Machine-learning estimates, not calculations

Q: What does ML-estimated HSE06 give for a vacant silicon site next to a chromium atom at an interstitial site in diamond cubic Si [Fd-3m]?
A: The binding energy (positive if they attract) (v_Si(0) + Cr_i(+1) → v_Si–Cr_i(+1)) is 2 eV.

Task: estimate the ML-predicted HSE06 result for interstitial C next to interstitial O in α-Al2O3.
Answer: pair binding energy at total charge -4 -0.1 eV

Q: What does ML-estimated HSE06 give for a V_As vacancy next to interstitial F in zinc-blende GaAs?
A: The binding energy with pair and constituents neutral is 2.46 eV.

Q: What does ML-predicted HSE06 give for the nearest-neighbour configuration of a single Ca atom replacing Zr and one N atom in place of a host O atom in HfZrO4 [Pc] (an ordered alloy)?
A: The binding energy (positive if they attract) (Fermi level at the conduction band's bottom) is -0.63 eV.

Q: What does ML-HSE06 give for the first-neighbour pair formed by the As_C substitutional defect and an extra Na atom between lattice sites in diamond (C) (remark: shallow levels aren't counted)?
A: The CBM-referenced depth of ε(0/-1) is 0.29 eV.

Task: estimate the ML-HSE06 result for Zn occupying one Si site and an interstitial K atom on neighbouring sites in α-quartz SiO2.
Answer: charge-conserving binding energy for Zn_Si(-2) + K_i(+1) → Zn_Si–K_i(-1) 2.65 eV

Task: estimate the ML-estimated HSE06 result for the first-neighbour pair formed by substitutional P on the Si site and N substituting for Si in 4H-SiC (remark: shallow levels aren't counted).
Answer: +2/+1 ionization level above the VBM 1.31 eV

Task: estimate the ML-estimated HSE06 result for K on Ga's site next to interstitial H in β-Ga2O3.
Answer: association energy for K_Ga(0) + H_i(+1) → K_Ga–H_i(+1) 0.82 eV

Q: What does ML-HSE06 give for the Se-on-N substitution and substitutional Ge on the Ga site side by side in wurtzite GaN?
A: The complex binding energy, Ge_Ga(+1) + Se_N(+1) → Ge_Ga–Se_N(+2) is -0.7 eV.

Task: estimate the estimated HSE06 result for the first-neighbour pair formed by an empty Ge lattice site and the Cl-on-Ge substitution in diamond-cubic Ge [Fd-3m].
Answer: fixed-charge binding energy (q = -1) 3.36 eV

Q: What does surrogate HSE06 give for Li on Hf's site next to W on Hf's site in monoclinic HfO2?
A: The binding energy (attraction positive) for Li_Hf(-3) + W_Hf(+2) → Li_Hf–W_Hf(-1) is 1.81 eV.

Task: estimate the estimated HSE06 result for a nearest-neighbor pair of a Ta_W substitution and substitutional magnesium on the tungsten sublattice in tungstenite (WS2) [P63/mmc] (remark: shallow levels aren't counted).
Answer: transition level above valence band (0/-1) 0.12 eV